* a-Ti–Ta–La–O (23.3 at.% Ti, 6.2 at.% Ta, 3.3 at.% La and 67.2 at.% O): ML-r²SCAN+rVV10 (remark: a learned potential made the glass) formation energy per atom -3.32 eV/atom
* a-SiC:H (19 at.% Si, 58 at.% C and 23 at.% H, 2.089 g/cm3): ML-r²SCAN+rVV10 (remark: a learned potential made the glass) formation energy per atom 0.31 eV/atom